Estimates, from a fitted model

# ML-estimated volume per atom [Å³]; ML-estimated total thermal conductivity [W/m·K]; ML-estimated Debye θ [K]; ML-estimated heat of formation [eV/atom]
Cr₃B₁.₆Al₂.₄ is 11.3 12.5 660 -0.30
ZnH5C4O2Cl is 11.2 1.52 289 -0.52
NaH₀.₉₈F₀.₀₂ is 14.2 6.7 500 -0.35
As₂NaS₆Ti is 22 1.00 246 -0.74
lithium indium oxide Li₄In₂O₅ (space group No. 14) is 10.5 4.77 495 -2.03
CsF₃Ge (space group No. 160) is 22 0.89 160 -2.61
Au₂K₂O₄Se (space group No. 2) is 18.8 0.93 173 -1.04
I₂K₂N₄PtZn₄ is 20 2.02 239 -0.38